Estimates, from a fitted model

# ML-estimated relative permittivity; ML-estimated melting temperature [K]; ML-estimated enthalpy of formation [eV per atom]
ZnCS3, 10 757 -0.33
Ta3NbMn5O15, 22 1752 -2.7
Ba0.94Sr0.06MnO3, 35 1809 -2.6
Sb4Si3O12, 10 1256 -2.3
LaSbO4, 15 1971 -2.7
Sr5Ta2Sb2O15, 22 2148 -2.9
Mg2As0.76P1.24O7, 7.7 1484 -2.6
AlCoO3, 11 1918 -2.4
Ag4As2O7, 9 954 -0.9
LiCaVO4, 9 1541 -2.8
FeCuRhO4 [Imma, No. 74], 15 1380 -1.2
Mg3Zr3Ta6I2O29, 32 1813 -2.9
MgNiO2, 10 2495 -2.2
SnCl4, 4.5 290 -1.1
CrHg3Te3O12, 14 1075 -1.1
Sr2CaGe2Se7, 11 1185 -1.3